β-Al0.75Ga1.25O3/β-Al1.5In0.5O3 on β-Al0.5Ga1.5O3(010) by an ML model of a dielectric-dependent hybrid + spin-orbit coupling (remark: this method failed a lab check) -> barrier height for holes going from β-Al0.75Ga1.25O3 to β-Al1.5In0.5O3 0.25 eV